All results below come from a machine-learned surrogate that estimates what the named method would give; none is a calculation or measurement. Some random noise has been added.

The dopant segregation energy (positive if the dopant prefers the semiconductor interior to every interface site) obtained with ML-r2SCAN for the B_i defect at the junction of VSi2 and Ge(110) (remark: an idealized interface) is -3.0 eV.
Next is an interstitial S atom at the boundary between Si(001) and a film of NbCo2Ga (remark: an idealized interface), where ML-r2SCAN puts the dopant segregation energy at -1.53 eV.
Property: interface segregation energy; system: an interface between ZrSi and Ge(110) containing substitutional Be (remark: an idealized interface); ML-r2SCAN value: -1.0 eV.
The value we adopt for the ML-r2SCAN minimum segregation energy (interface minus semiconductor interior, at the most favourable site) of Mg substituting for Si at the interface of ZrB12 on Si(110) (remark: an idealized interface) is -2.3 eV.
The ML-r2SCAN value of the bulk-to-interface segregation energy for an extra Nb atom between lattice sites where HfSi meets SiGe(110) (remark: an idealized interface) is about -2.59 eV.
For the bulk-to-interface segregation energy of Li at an interstitial site sitting between the La (fcc) film and the Si(001) surface (remark: an idealized interface), ML-r2SCAN yields -0.18 eV.
The predicted interface segregation energy for interstitial vanadium at the interface of Pd on Ge(001) (remark: an idealized interface), using ML-r2SCAN, is -2.23 eV.
The short answer is that the ML-r2SCAN best-site segregation energy for one Ga atom in place of a host Si atom sitting between the Be film and the SiGe(001) surface (remark: an idealized interface) is -0.5 eV.
For Sn occupying one Si site at the buried interface of HfGe (FeB type)-covered Si(111) (remark: an idealized interface), we find the ML-r2SCAN interfacial dopant segregation energy to be -0.5 eV.
Estimated segregation energy (final minus initial energy as the dopant leaves the semiconductor interior for the best interface site) for N on the Ge sublattice at the interface between Yb and Ge(111) (remark: an idealized interface) (ML-r2SCAN): -1.69 eV.
For the amorphous Tm0.7Al0.3O0.91N0.39/SiGe3(001) heterointerface hosting the Hf interstitial (remark: an idealized interface; a learned potential made the glass), the interface segregation energy (referenced to the dopant inside the semiconductor, negative if the best interface site attracts it) expected from ML-r2SCAN is -7.4 eV.
In this work, the segregation energy per dopant atom for Al on the Si sublattice sitting between the Ca2N film and the Si(111) surface (remark: an idealized interface) at the ML-r2SCAN level is about -0.67 eV.
Within the ML-r2SCAN approximation, the segregation energy for Al substituting for Ge at the boundary between Ge(111) and a film of Ru2Si (remark: an idealized interface) takes the value -1.1 eV.
The ML-r2SCAN functional places the solute segregation energy (energy with the dopant at its preferred interface site less that with it in the semiconductor) for an extra Ni atom between lattice sites at the interface between ZrW2 (relaxed from COD 1540828) and Si(110) (remark: an idealized interface) at about -1.6 eV.
